Machine-learning estimates, not calculations

crystal  space group  system  functional  migration barrier [eV]
CdTe  F-43m  Re migration by the interstitial mechanism, zinc-blende, charge -1  surrogate r2SCAN  0.87